compound; space group; case; method; remark; result
Y2CoSnS6; P21/c; -; ML-r2SCAN+U; -; formation energy per atom -1.4 eV atom⁻¹
Zr(0001)/NbC(110); -; -; ML-r2SCAN+rVV10; this method failed a lab check; interfacial work of separation 5.1 J/m²
Im-3m Ta(110) on Pa-3 SrN2O6(111); -; -; ML-r2SCAN+rVV10 with HSE06 band edges; this method failed a lab check; ΦBn 1.1 eV
Sm3NiGaS7; P63; -; ML-r2SCAN; -; CBM effective mass 6 m₀
TiAl(101)/La2SiO5(100); -; -; ML-r2SCAN+rVV10 with HSE06 band edges; -; ΦBn 1.8 eV
TaAl3/β-Ga2O3(010) Schottky contact; -; -; ML-r2SCAN; -; interfacial energy γ -1.1 J/m²
Ti2Mn2NbCrGeSe12; Pmmm; -; ML-r2SCAN+rVV10; -; formation energy per atom -0.9 eV atom⁻¹
CsNbWO5F2; Pmm2; -; ML-r2SCAN; -; mean linear CTE at 300 K 13 10⁻⁶/K
V18Fe7Sn7IrPt7; P2; -; ML-HSE06; -; estimated energy gap 0.0 eV
Rh(001)/YTaO4(010); -; -; ML-r2SCAN+rVV10 with HSE06 band edges; -; ΦBn 1.6 eV
non-crystalline Ti22.1In13.5O64.4; -; -; ML-r2SCAN+rVV10; a learned potential made the glass; material density 5.1 g/cm³
VNiB3; Pmma; (001) surface plane; ML-r2SCAN; -; N adsorption energy (r2SCAN) -0.5 eV
MnPt3Au4; Pmma; -; ML-r2SCAN; -; formation energy per atom -0.2 eV atom⁻¹
RuS2(100)/MoSe2(0001) heterojunction; -; -; ML-r2SCAN+rVV10 with HSE06 band edges; -; valence band lineup (RuS2 measured from MoSe2) -0.6 eV
non-crystalline Al37.7Mg2.8O59.4; -; -; ML-r2SCAN+rVV10; a learned potential made the glass; material density 3.1 g/cm³
Nb2SiTe4; P21/c; H(i); ML-DD-RSH-CAM; further charges may be stable; transition level ε(0/+) measured from the VBM 0.1 eV
ZrH2(101) on top of ScAlO3(110); -; -; ML-r2SCAN+rVV10; this method failed a lab check; interfacial work of separation 1.5 J/m²
RbNdS2(0001) on top of CaF2(111); -; -; ML-r2SCAN+rVV10; this method failed a lab check; interfacial work of separation 0.1 J/m²
Zn4SnCu4; I4/m; -; ML-r2SCAN+rVV10; -; formation energy per atom 0.0 eV atom⁻¹
KLi6Co6P8O30; P2/m; -; ML-r2SCAN+U; -; mh* 14 m₀
AlAsP (37.5% P)/In0.3125Al0.5625Ga0.125P interface, coherently strained to (001)-oriented InP; -; -; ML-HSE06 + spin-orbit coupling; this method failed a lab check; conduction band lineup (In0.3125Al0.5625Ga0.125P measured from AlAs0.625P0.375) 0.1 eV
Mg2FeGeO6; P1; -; ML-HSE06; -; estimated energy gap 1.7 eV
Ba2LuAuO4; P4/mmm; -; ML-r2SCAN; -; mh* 1.7 m₀
Hg0.5625Cd0.4375S0.25Se0.75/ZnSeTe (62.5% Te) interface, coherently strained to (110)-oriented CdSe; -; -; ML-HSE06 + spin-orbit coupling; this method failed a lab check; conduction band lineup (ZnSe0.375Te0.625 measured from Hg0.5625Cd0.4375S0.25Se0.75) 1.3 eV